ML-r2SCAN predicts that a neutral S-site vacancy (V_S) in triclinic Cr2Se2S in P-1 (S-rich) has a formation energy of 3.06 eV.
an ML model of a dielectric-dependent hybrid with spin–orbit coupling gives CaZrO3/PbSn0.5Ti0.5O3 (substrate: SrSnO3(001)) (remark: this method failed a lab check) a hole barrier from the first layer into the second of -1.24 eV.
ML-r2SCAN gives amorphous Ni67C33 oxide (remark: a learned potential made the glass) a static dielectric constant of 9.2.
ML-r2SCAN gives tetragonal CeSi6Ni4Ir10 in P4/mnc an estimated band gap of 0.00 eV.
ML-DD-RSH-CAM predicts that Na-site Ca (Ca_Na) in tetragonal NaLi3SiO4 in I4_1/a (remark: further charges may be stable) has a transition level above valence band (+1/0) of 8.16 eV.
ML-HSE06 with spin-orbit coupling where it matters gives monoclinic Zn4Be6Sn3Si7N20 in P2_1 a mean electron effective mass of 0.40 m_e.
ML-r²SCAN and HSE06 gives monoclinic La2PdSiO6 in C2/c a static dielectric constant of 14.0.
ML-r²SCAN+rVV10 predicts that non-crystalline Ta0.53Te0.26Se0.21 (remark: a learned potential made the glass) has a Young's modulus of 62 GPa.
ML-HSE06 gives non-crystalline silicon titanium oxynitride (Ti/(Si+Ti) = 0.23, N/(N+O) = 0.38) (remark: a learned potential made the glass) an estimated gap with tail states of 2.98 eV.
ML-HSE06 gives Te on Zn's site in BeZn24Te11S14 in P1 (remark: further charges may be stable) a transition level above valence band (0/-1) of 1.55 eV.
ML-r²SCAN+rVV10 gives a TeO2(101)/rock-salt NbN(100) junction (remark: this method failed a lab check) a work of separation of 1.57 J/m².
ML-r2SCAN predicts that NaGaF4 in Pnn2 has an estimated band gap of 6.35 eV.
ML-r2SCAN gives a (10-11)-oriented surface of rhombohedral SbPb52Bi in R3m a surface energy of 0.32 J/m2.
ML-r2SCAN predicts that cubic HoZrPt6 in Fm-3m has a phonon-limited resistivity at 300 K of 10.6 μΩ cm.
ML-r2SCAN predicts that a (111)-oriented surface of orthorhombic Ca3Zr8Sc2N11 in Pmmm has a work function of 2.53 eV.
ML-r²SCAN+rVV10 predicts that the SnS monolayer/TiS2 interface has a unrelaxed work of separation of 0.40 J/m².